Machine-learning estimates, not calculations

| Compound | Functional | Remark | Work of separation W<sub>sep</sub> [J/m^2] |
|---|---|---|---|
| I4/mmm TiAl3(112) on P-31m SrSb2O6(10-12) | estimated r2SCAN+rVV10 | this method failed a lab check: work of separation | 2.22 |
| rhombohedral Bi(0001)/cubic Pt(100) | estimated r2SCAN+rVV10 | - | 2.54 |
| orthorhombic HfTe<sub>5</sub>(010)/orthorhombic Cs<sub>2</sub>Se<sub>3</sub>(110) | estimated r2SCAN+rVV10 | this method failed a lab check: work of separation | 0.25 |
| Pm-3m CoAl(100) on Cmcm Pd3S(001) | estimated r2SCAN+rVV10 | - | 3.76 |
| P63/mmc Nb2GaC(0001) on Pnma GdGaO3(001) | estimated r2SCAN+rVV10 | this method failed a lab check: work of separation | 3.03 |
| film of Ta(110) on PbF<sub>2</sub>(110) | estimated r2SCAN+rVV10 | this method failed a lab check: a work of adhesion's change between two substrates | 1.6 |
| orthorhombic TaNi<sub>3</sub>(001)/cubic BaMoO<sub>3</sub>(111) | estimated r2SCAN+rVV10 | - | 3.23 |
| orthorhombic BaTiO<sub>3</sub>(100)/hexagonal InGaO<sub>3</sub>(0001) | estimated r2SCAN+rVV10 | - | 1.21 |
| tetragonal Pd<sub>4</sub>S(110)/tetragonal CoF<sub>2</sub>(101) | estimated r2SCAN+rVV10 | this method failed a lab check: work of separation | 1.09 |
| rhombohedral HgIn(01-12)/tetragonal V<sub>5</sub>Si<sub>3</sub>(100) | estimated r2SCAN+rVV10 | - | 2.57 |
| trigonal Mg<sub>3</sub>Sb<sub>2</sub>(10-11)/cubic ZnTe(100) | estimated r2SCAN+rVV10 | - | 0.59 |
| cubic V(100)/cubic GaSb(100) | estimated r2SCAN+rVV10 | this method failed a lab check: work of separation | 3.13 |
| rhombohedral Ni<sub>3</sub>C(01-12)/TiSi<sub>2</sub>(001) (Cmcm) | estimated r2SCAN+rVV10 | - | 4.04 |
| cubic NdB<sub>6</sub>(111)/trigonal TiTe<sub>2</sub>(0001) | estimated r2SCAN+rVV10 | - | 0.49 |
| Fd-3m Si(111) on I4/mmm Sr4P2O(110) | estimated r2SCAN+rVV10 | - | 1.27 |
| tetragonal CuAu(110)/monoclinic NbSb<sub>2</sub>(001) | estimated r2SCAN+rVV10 | - | 2.58 |